Surrogate-model predictions

1. polar orthorhombic HfO2, La on Hf's site next to interstitial Fe: surrogate HSE06 binding energy (positive if they attract) (La_Hf(-1) + Fe_i(+1) → La_Hf–Fe_i(0)) 0.44 eV
2. 3C-SiC, substitutional S on the C site with substitutional Be on the C site as its nearest neighbour: ML-HSE06 neutral-state association energy 4.12 eV
3. bixbyite In2O3 (Ia-3), complex of a single Si atom replacing O and substitutional K on the In site at nearest-neighbour separation: estimated HSE06 binding energy (positive if they attract) (K_In(-2) + Si_O(+6) → K_In–Si_O(+4)) 4.87 eV
4. zinc-blende BAs, Lu on B's site next to W on B's site: ML-estimated HSE06 binding energy at E_F = the conduction band's bottom 0.17 eV
5. monoclinic ZrO2 (P21/c), one Fe atom in place of a host Zr atom and one N atom in place of a host O atom side by side: surrogate HSE06 energy lowering upon pairing, Fe_Zr(+1) + N_O(+4) → Fe_Zr–N_O(+5) 1.03 eV
6. bulk 2H-WSe2, one C atom in place of a host W atom immediately neighbouring a vacancy left by a missing Se atom: ML-predicted HSE06 energy gain upon C_W(0) + v_Se(0) → C_W–v_Se(0) 0.84 eV
7. zinc-blende SiGe (F-43m), first-neighbour pair formed by a single B atom replacing Si and substitutional P on the Ge site, an ordered alloy: ML-HSE06 complex binding energy with E_F at the conduction band's bottom 0.3 eV
8. β-Si3N4, hafnium replacing a silicon atom next to a carbon atom at an interstitial site: surrogate HSE06 binding energy (attraction positive) for Hf_Si(0) + C_i(+1) → Hf_Si–C_i(+1) 0.58 eV
9. InGaZnO4 (P2/m), Sc_Ga-Sn_Zn complex, an ordered alloy: ML-HSE06 reaction energy gain for Sc_Ga(0) + Sn_Zn(+1) → Sc_Ga–Sn_Zn(+1) 0.05 eV
10. wurtzite AlN (P63mc), interstitial Cr beside Fe on the Al site: estimated HSE06 energy released by the reaction Fe_Al(-1) + Cr_i(+1) → Fe_Al–Cr_i(0) 1.54 eV
11. bixbyite Y2O3, Ge atom occupying an Y site paired with La replacing an Y atom: estimated HSE06 binding energy (positive if they attract) (Ge_Y(-2) + La_Y(0) → Ge_Y–La_Y(-2)) 0.2 eV
12. β-Ga2O3, complex of an interstitial Ga atom and Li substituting for Ga at nearest-neighbour separation: ML-HSE06 complex binding energy with E_F at the conduction band's bottom 2.92 eV